Surrogate-model predictions

compound & method & remark & work of separation [J/m²] \\
\hline
InTe (110) deposited on SnO$_{2}$ (101) & surrogate r2SCAN+rVV10 & this method failed a lab check: work of separation & 1 \\